Compound & Symmetry & System & Theory & Remark & Result \\
\hline
Pd4Y3Zn7 & C2/m & (112) slab & ML-r2SCAN+rVV10 & - & surface energy 1.41 J/m2 \\
melt-quenched amorphous Si0.8B0.2OxNy (N/(N+O) = 0.1) & - & - & ML-r2SCAN+rVV10 & a learned potential made the glass & density 2.20 g/cm^3 \\
melt-quenched amorphous Ge23In17S9Te51 & - & - & ML-r²SCAN & a learned potential made the glass & static dielectric constant ε0 24.6 \\
F-43m BP(111)B on Pn-3m Cu2O(110) & - & - & ML-r2SCAN+rVV10 with HSE06 band edges & - & valence band step from Cu2O to BP 0.50 eV \\